Cs8TmS4 (P21/m)
functional: ML-r²SCAN+rVV10
remark: 4f levels left out
predicted E_gap: 0.00 eV

TlCsF₄ (C2/c, #15), Tl-site vacancy
functional: ML-r²SCAN with HSE06 band edges
remark: further charges may be stable
charge-state transition level (0/-1) referenced to the VBM: 2.54 eV

MgGeAsP (Cc, #9), Cr dopant on a Ge site, growth conditions giving the lowest defect formation energy
functional: ML-r²SCAN with HSE06 band edges
remark: further charges may be stable
defect formation enthalpy with the Fermi energy at midgap: 1.63 eV

Rb₁₃Ag₂P₅ (Pc, #7)
functional: ML-HSE06
ε∞: 5.35

antifluorite Rh₂P(110) on a tetragonal HfO₂(101) substrate
functional: ML-r²SCAN+rVV10 with HSE06 band edges
remark: this method failed a lab check
ΦBn: 2.78 eV

Im-3m Na(110) on I41/a ZrGeO4(112), fit 2
functional: ML-r²SCAN+rVV10
remark: this method failed a lab check
work per unit area to separate the interface into two free surfaces: 1.67 J m-2

C₄H₄O₃I₂ (P2₁2₁2₁, #19)
functional: ML-r²SCAN+rVV10
shear modulus: 6.8 GPa

(001)-oriented Nb₄CdGa surface (P4/mcc, #124)
functional: ML-r2SCAN
surface energy σ: 1.98 J m-2

Ta(110) on BN(110) (zinc blende structure)
functional: ML-r²SCAN+rVV10 with HSE06 band edges
ΦBn: 3.26 eV

ilmenite-structured MgTiO₃(101̄4) with a CuPd(110) overlayer
functional: ML-r²SCAN+rVV10 with HSE06 band edges
ΦBn: 1.49 eV

Na₄Ga₃Bi₃S₃ (P1̄, #2), for T = 300 K
functional: ML-r2SCAN
isotopically pure lattice thermal conductivity: 1.03 W/m-K

(112̄0)-oriented EuTiCr₃As₅ surface (P3m1, #156)
functional: ML-r²SCAN+rVV10
work function φ: 4.41 eV